Q: What does ML-r2SCAN give for crystalline Zr<sub>3</sub>WN<sub>4</sub>/amorphous HfSiO<sub>4</sub> (remark: a learned potential made the glass; this method failed a lab check)?
A: The eWF is 4.60 eV.

Q: What does ML-r2SCAN give for Pt/amorphous SiO<sub>2</sub> (remark: a learned potential made the glass; this method failed a lab check)?
A: The eWF is 5.15 eV.

Task: estimate the ML-r2SCAN result for RuHf/amorphous Al<sub>2</sub>O<sub>3</sub> (remark: a learned potential made the glass; this method failed a lab check).
Answer: eWF 3.79 eV

Q: What does ML-r2SCAN give for crystalline NbW/amorphous HfSiO<sub>4</sub> (remark: a learned potential made the glass; this method failed a lab check)?
A: The eWF is 4.19 eV.

Task: estimate the ML-r2SCAN result for Fe<sub>3</sub>Ni/amorphous Al<sub>2</sub>O<sub>3</sub> (remark: a learned potential made the glass; this method failed a lab check).
Answer: eWF 4.38 eV

Q: What does ML-r2SCAN give for SrSb/amorphous ZrO<sub>2</sub> (remark: a learned potential made the glass; this method failed a lab check)?
A: The eWF is 3.63 eV.

Q: What does ML-r2SCAN give for MgW/amorphous ZrO<sub>2</sub> (remark: a learned potential made the glass; this method failed a lab check)?
A: The eWF is 3.54 eV.

Task: estimate the ML-r2SCAN result for AuLu on amorphous SiO2 (remark: a learned potential made the glass; this method failed a lab check).
Answer: eWF 3.45 eV

Task: estimate the ML-r2SCAN result for crystalline Mo<sub>3</sub>NbC<sub>4</sub>/amorphous HfO<sub>2</sub>, interfacial oxygen 4.5 nm⁻² (remark: a learned potential made the glass; this method failed a lab check).
Answer: eWF 4.26 eV

Q: What does ML-r2SCAN give for crystalline Mo3Ir on amorphous HfSiO4 with 7 O/nm² between them (remark: a learned potential made the glass; this method failed a lab check)?
A: The eWF is 5.08 eV.

Task: estimate the ML-r2SCAN result for SnSr/amorphous ZrO<sub>2</sub> (remark: a learned potential made the glass; this method failed a lab check).
Answer: eWF 3.54 eV

Task: estimate the ML-r2SCAN result for Pb3Nb on amorphous Al2O3 with 7 O/nm² between them (remark: a learned potential made the glass; this method failed a lab check).
Answer: eWF 4.84 eV

Q: What does ML-r2SCAN give for Ba<sub>3</sub>Lu/amorphous SiO<sub>2</sub> (remark: a learned potential made the glass; this method failed a lab check)?
A: The eWF is 2.82 eV.

Q: What does ML-r2SCAN give for BaY on amorphous ZrO2 (remark: a learned potential made the glass; this method failed a lab check)?
A: The eWF is 3.54 eV.

Task: estimate the ML-r2SCAN result for TlSi3 on amorphous SiO2 (remark: a learned potential made the glass; this method failed a lab check).
Answer: eWF 3.90 eV

Task: estimate the ML-r2SCAN result for crystalline V<sub>3</sub>AlN<sub>4</sub>/amorphous HfO<sub>2</sub> (remark: a learned potential made the glass; this method failed a lab check).
Answer: eWF 3.83 eV